Predictions of a model fitted to DFT for known or invented materials:

orthorhombic cobalt phosphoselenide (CoPSe) (space group No. 61)
functional: ML-DFT (r2SCAN)
optical dielectric constant: 18.8

triclinic Sr3MgSiGeO8 (space group No. 2)
functional: ML-hybrid DFT (HSE06)
optical dielectric constant: 2.96

Cs2PuCl6 (space group P-3m1)
functional: ML-r2SCAN+U and HSE06
optical dielectric constant: 2.93

monoclinic BaMnCrF7 (space group No. 15)
functional: ML-hybrid DFT (HSE06)
optical dielectric constant: 2.39

monoclinic Ca2(Te2O4)Cl2·2H2O (space group No. 12)
functional: ML-DFT (r2SCAN)
optical dielectric constant: 3.34

orthorhombic Dy(SeO3)Cl (space group No. 62)
functional: ML-hybrid DFT (HSE06)
optical dielectric constant: 3.02

HgZnSi2As4 (space group I-4)
functional: ML-DFT (r2SCAN)
ε_∞ (r2SCAN): 12.9

monoclinic Bi2MgPtO6 (space group No. 14)
functional: ML-DFT (r2SCAN)
optical dielectric constant: 6.67

tetragonal Na2ThF6 (space group No. 136)
functional: ML-DFT (r2SCAN)
ε_∞ (r2SCAN): 2.02

Rb4HfO4 (space group P21/c)
functional: ML-DFT (r2SCAN)
ε_∞ (r2SCAN): 2.74

hexagonal Cu3Hg3BTeF22 (space group No. 194)
functional: ML-hybrid DFT (HSE06)
optical dielectric constant: 2.94

SrZr3Pb2O9 (space group P-4m2)
functional: ML-hybrid DFT (HSE06)
optical dielectric constant: 4.86

KBa4DyTa2Al2O14 (space group P-1)
functional: ML-DFT (r2SCAN)
optical dielectric constant: 3.96

orthorhombic AgNb3O8 (space group No. 72)
functional: ML-DFT (r2SCAN)
ε_∞ (r2SCAN): 6.60

monoclinic CuPdO3 (space group No. 12)
functional: ML-hybrid DFT (HSE06)
optical dielectric constant: 7.65

CaZrSiF2 (space group P3m1)
functional: ML-DFT (r2SCAN)
optical dielectric constant: 11.7

monoclinic Bi6CoO8(SeO4)2 (space group No. 5)
functional: ML-r2SCAN+U and HSE06
optical dielectric constant: 4.54

monoclinic Cs3P10I3O34 (space group No. 12)
functional: ML-DFT (r2SCAN)
ε_∞ (r2SCAN): 2.76

rhombohedral BaYTi2ClO6 (space group No. 146)
functional: ML-DFT (r2SCAN)
optical dielectric constant: 4.72

Ba6SrZn3Hg2O12 (space group P213)
functional: ML-HSE06, on the structure from r2SCAN+U
optical dielectric constant: 3.75

orthorhombic Sr2Ga2Te5 (space group No. 33)
functional: ML-DFT (r2SCAN)
ε_∞ (r2SCAN): 7.75

NaLuGaPSe6 (space group I41md)
functional: ML-DFT (r2SCAN)
ε_∞ (r2SCAN): 5.40

triclinic Ba3Li3Er3Ti2O13 (space group No. 2)
functional: ML-hybrid DFT (HSE06)
optical dielectric constant: 3.86

orthorhombic RbAgHfSe2S (space group No. 62)
functional: ML-DFT (r2SCAN)
ε_∞ (r2SCAN): 6.71